Estimates for ideal, clean interfaces

compound  theory  remark  interfacial work of separation [J/m2]
orthorhombic MgSiN₂(010)/rhombohedral B₆P(10-11) interface  estimated r2SCAN+rVV10  -  2.35
cubic Ni(100)/orthorhombic Ca₂Ge(001) interface  estimated r2SCAN+rVV10  this method failed a lab check: work of separation  2.49
hexagonal Zr₂InN(0001)/trigonal PtSe₂(0001) interface  estimated r2SCAN+rVV10  -  2.47
I4/m Hf5Te4(100) on Im-3m Nb(110)  estimated r2SCAN+rVV10  -  1.75
tetragonal Sn(100)/cubic ErNiSb(110) interface  estimated r2SCAN+rVV10  this method failed a lab check: work of separation  1.56
triclinic HfZrO₄(001) [baddeleyite (001)]/cubic CaO(100) interface  estimated r2SCAN+rVV10  -  1.3
tetragonal Mo₂N(001)/rhombohedral SrNiF₆(11-20) interface  estimated r2SCAN+rVV10  this method failed a lab check: work of separation  3.47
hexagonal Pt₂Ge(11-21)/orthorhombic MgNb₂O₆(100) interface  estimated r2SCAN+rVV10  this method failed a lab check: work of separation  1.15